# Learned estimates of DFT results for real and hypothetical materials (not first-principles results)

At the ML-r2SCAN+rVV10 level, Ir(111) on a LaAlO3(10−14) (rhombohedral perovskite structure) substrate (remark: this method failed a lab check) shows a work of separation of 1.4 J/m².
At the ML-r2SCAN+rVV10 level, Pd(111) on a NbB(010) (CrB structure) substrate (remark: this method failed a lab check) shows a work of separation of 4.9 J/m².
At the ML-r2SCAN+rVV10 level, Li(110) on a VN(001) (rock salt structure) substrate (remark: this method failed a lab check) shows a work of separation of 1.7 J/m².
According to ML-r2SCAN+rVV10, Cu(111) on a ZrO2(100) (polar orthorhombic hafnia structure) substrate (remark: this method failed a lab check) has a work of separation of 1.0 J/m².